These calculated values have been blurred a little, so none is exact

Q: What does approximate HSE06 give for a nearest-neighbor Nᵢ–Fe_Ga pair in GaN (gallium nitride)?
A: The binding energy of the complex (> 0 is attractive) for EF = Ev + Eg/2 is 0.6 eV.

Task: estimate the approximate HSE06 result for a nearest-neighbor Oᵢ–Hf_Si pair in quartz (silica) (P3₂21).
Answer: binding energy of the complex (> 0 is attractive) for Hf_Si⁰ + Oᵢ²⁻ -> (Hf_Si–Oᵢ)²⁻ 1.06 eV

Q: What does approximate HSE06 give for a nearest-neighbor Si_Ge–Al_Ge pair in rutile germanium dioxide (P4₂/mnm)?
A: The binding energy of the complex (> 0 is attractive) for neutral pair from neutral constituents is 0.5 eV.

Task: estimate the approximate HSE06 result for a nearest-neighbor V_S–Cl_S pair in 2H-tungsten disulfide.
Answer: binding energy of the complex (> 0 is attractive) for neutral pair from neutral constituents 0.72 eV

Task: estimate the approximate HSE06 result for W on Hf's site next to interstitial O in monoclinic HfO2 (P21/c) (remark: W_Hf–O_i(-2) is lower with its parts further apart).
Answer: (−/2−) charge transition level above the VBM 4.33 eV

Q: What does approximate HSE06 give for a nearest-neighbor V_O–Al_Si pair in Si₂N₂O (disilicon dinitride oxide) (Cmc2₁)?
A: The binding energy of the complex (> 0 is attractive) for neutral pair from neutral constituents is 1.83 eV.

Q: What does approximate HSE06 give for Al on Mg's site next to B on Mg's site in MgO (Fm-3m) (remark: Al_Mg–B_Mg can rearrange into a lower defect)?
A: The (2+/+) charge transition level below the CBM is 0.96 eV.

Task: estimate the approximate HSE06 result for a nearest-neighbor F_O–Cl_O pair in alpha-alumina (R3̄c) (remark: a lower state of Cl_O–F_O(+3) may be missing).
Answer: (3+/2+) charge transition level above the VBM 0.77 eV

Task: estimate the approximate HSE06 result for Mg on In's site next to N on P's site in zinc-blende InP (F-43m).
Answer: binding energy of the complex (> 0 is attractive) for neutral pair from neutral constituents 0.94 eV

Task: estimate the approximate HSE06 result for a nearest-neighbor Y_Zr–Al_Si pair in zircon-type ZrSiO₄.
Answer: (0/−) charge transition level above the VBM 0.38 eV

Q: What does approximate HSE06 give for Hᵢ in cuprite cuprous oxide (remark: the host may rearrange around H_i(-1))?
A: The (0/−) charge transition level below the CBM is 0.46 eV.

Task: estimate the approximate HSE06 result for a nearest-neighbor Mg_B–C_B pair in hexagonal boron nitride (remark: C_B–Mg_B(-2) has rearranged away from the named sites).
Answer: binding energy of the complex (> 0 is attractive) for n-type limit, EF = Ec 1.15 eV

Q: What does approximate HSE06 give for a nearest-neighbor Y_La–Al_La pair in hexagonal lanthanum oxide?
A: The (0/−) charge transition level above the VBM is 5.14 eV.

Task: estimate the approximate HSE06 result for a nearest-neighbor V_N–Hf_Si pair in β-silicon nitride.
Answer: (−/2−) charge transition level above the VBM 5.24 eV

Q: What does approximate HSE06 give for Ca on Al's site next to Mg on Al's site in wurtzite AlN (P63mc)?
A: The binding energy of the complex (> 0 is attractive) for Ca_Al⁰ + Mg_Al⁻ -> (Ca_Al–Mg_Al)⁻ is 0.68 eV.

Task: estimate the approximate HSE06 result for a nearest-neighbor Si_Y–Si_Y pair in cubic yttrium oxide (remark: the host may rearrange around Si_Y–Si_Y(0); the host may rearrange around Si_Y–Si_Y(-2)).
Answer: (0/2−) charge transition level above the VBM 4.7 eV

Task: estimate the approximate r²SCAN result for migration of the In interstitial in HfSiO₄ (hafnium silicate) (I4₁/amd) (zircon-type, q = +3).
Answer: barrier to migration in the [0 0 1] direction 0.4 eV

Q: What does approximate HSE06 give for N on O's site next to Nb on Sn's site in rutile SnO2 (P42/mnm)?
A: The binding energy of the complex (> 0 is attractive) for neutral pair from neutral constituents is 1.35 eV.

Task: estimate the approximate HSE06 result for a nearest-neighbor Sn_Zn–Si_Zn pair in ZnO (zinc oxide).
Answer: binding energy of the complex (> 0 is attractive) for neutral pair from neutral constituents 0.45 eV

Q: What does approximate HSE06 give for Sr on Hf's site next to Y on Hf's site in HfZrO4 (Pc) (an ordered alloy) (remark: the host may rearrange around Sr_Hf–Y_Hf(+1); the host may rearrange around Sr_Hf(+1))?
A: The binding energy of the complex (> 0 is attractive) for Sr_Hf⁺ + Y_Hf⁰ -> (Sr_Hf–Y_Hf)⁺ is 0.44 eV.

Q: What does approximate HSE06 give for a nearest-neighbor N_S–F_S pair in molybdenite (molybdenum disulfide) (P6₃/mmc)?
A: The binding energy of the complex (> 0 is attractive) for p-type limit, EF = Ev is 0.23 eV.

Task: estimate the approximate r²SCAN result for migration of the In interstitial in SrTiO₃ (strontium titanate) (I4/mcm) (tetragonal, q = +3).
Answer: 3D migration energy barrier Em 0.33 eV

Task: estimate the approximate HSE06 result for a nearest-neighbor Si_Ga–C_O pair in beta-gallium oxide (C2/m).
Answer: binding energy of the complex (> 0 is attractive) for C_O⁻ + Si_Ga⁺ -> (C_O–Si_Ga)⁰ 1.06 eV

Task: estimate the approximate HSE06 result for a nearest-neighbor Mg_Sc–Al_Sc pair in bixbyite scandium oxide.
Answer: binding energy of the complex (> 0 is attractive) for n-type limit, EF = Ec -0.61 eV

Q: What does approximate r²SCAN give for migration of the H interstitial in GaAs (gallium arsenide) (q = -1)?
A: The 3D migration energy barrier Em is 0.82 eV.

Q: What does approximate HSE06 give for a nearest-neighbor V_C–N_C pair in zinc-blende silicon carbide?
A: The binding energy of the complex (> 0 is attractive) for N_C⁺ + V_C⁰ + 2 e⁻ -> (N_C–V_C)⁻ is 0.18 eV.

Task: estimate the approximate HSE06 result for a nearest-neighbor Zn_Ga–Sn_Ga pair in InGaZnO₄ (IGZO) (P2/m) (an ordered alloy).
Answer: binding energy of the complex (> 0 is attractive) for Sn_Ga⁺ + Zn_Ga⁻ -> (Sn_Ga–Zn_Ga)⁰ 0.49 eV

Q: What does approximate r²SCAN give for V_Co-mediated Ga_Co diffusion in CoSi₂ (cobalt disilicide) (Fm3̄m) (fluorite-type)?
A: The 3D migration energy barrier Em is 3.01 eV.

Q: What does approximate HSE06 give for a nearest-neighbor V_P–O_P pair in GaP (gallium phosphide) (remark: the host may rearrange around O_P–v_P(0); O_P–v_P(-1) can rearrange into a lower defect; the host may rearrange around O_P–v_P(-1); O_P–v_P can rearrange into a lower defect)?
A: The (0/−) charge transition level above the VBM is 1.78 eV.

Task: estimate the approximate HSE06 result for a nearest-neighbor Hᵢ–Hᵢ pair in zinc-blende ZnS (F4̄3m).
Answer: (2+/0) charge transition level above the VBM 1.1 eV

Task: estimate the approximate HSE06 result for migration of the Mn interstitial in Si (silicon) (q = +1, unpaired electrons: 4).
Answer: 3D migration energy barrier Em 0.53 eV

Q: What does approximate HSE06 give for a nearest-neighbor P_Te–P_Te pair in ZnTe (zinc telluride)?
A: The binding energy of the complex (> 0 is attractive) for P_Te⁻ + P_Te⁻ + 2 h⁺ -> (P_Te–P_Te)⁰ is -0.03 eV.